Estimates, from a fitted model

yeah K8Zn14.79Cu3.21P28 has an ML-estimated longitudinal sound speed of 5.2 km/s